Output of a DFT surrogate for materials that may not exist (not first-principles results).

We ran ML-r2SCAN+U on the (010) surface of Cd2Fe3O8 [P-1] (from the bulk band edges) and found that its IP is 6.2 eV.
We ran ML-HSE06 on the (20-1) surface of monoclinic CrO5Ra2 [C2/m] (from the bulk band edges) and found that its IP is 5.5 eV.
We ran ML-r2SCAN on the (100) surface of monoclinic Ba4CInN5 [P21/c] (from the bulk band edges) and found that its IP is 2.7 eV.
We ran ML-HSE06 on the (001) surface of tetragonal BrSSm [P4/nmm] (from the bulk band edges) (remark: 4f levels left out) and found that its IP is 7.1 eV.
We ran ML-HSE06 on the (01-12) surface of rhombohedral Ca3O6W [R-3] (from the bulk band edges) and found that its IP is 5.8 eV.
We ran ML-HSE06 on the (001) surface of monoclinic SbSe2Tl [Cm] (from the bulk band edges) and found that its IP is 4.1 eV.
When the (102) surface of triclinic Ga2O5Tc [P1] (from the bulk band edges) is calculated with ML-r2SCAN+U, the IP is 6.4 eV.
We ran ML-HSE06 on the (001) surface of tetragonal GeS2 [I-42d] (from the bulk band edges) and found that its IP is 7.3 eV.
When the (11-22) surface of BaSrBi4O8 [P-31m] (from the bulk band edges) is calculated with ML-r2SCAN+U, the IP is 4.9 eV.
When the (30-1) surface of In32O47S [C2] (from the bulk band edges) is calculated with ML-HSE06, the IP is 7.3 eV.
We ran ML-r2SCAN on the (100) surface of monoclinic AsO5V [C2/c] (from the bulk band edges) and found that its IP is 8.8 eV.
When the (102) surface of tetragonal AlIn4N5 [I-4] (from the bulk band edges) is calculated with ML-r2SCAN, the IP is 5.5 eV.